Values estimated by a neural network for real and hypothetical materials (not simulated directly)

Crystal; Space group; Method; Drude plasma frequency [eV]
RbHf₁₀Cr₂Cu₂Sb₆; Pm, no. 6; ML-DFT-r2SCAN; 2.02
La₂PdAg₂; C2/m, no. 12; ML-DFT-r2SCAN; 2.83
CrNi₃As₄; Pm, no. 6; ML-DFT-r2SCAN; 3.10
RhAuIn₄; P4/mmm, no. 123; ML-DFT-r2SCAN; 7.06
HfZr3N4; Fm-3m; ML-DFT-r2SCAN; 8.54
MgCuBi; P6/mmm, no. 191; ML-DFT-r2SCAN; 4.55
UIr₃B₂; P6/mmm, no. 191; ML-DFT-r2SCAN; 3.71
InRhVO₆; Pc, no. 7; ML-DFT-r2SCAN; 0.47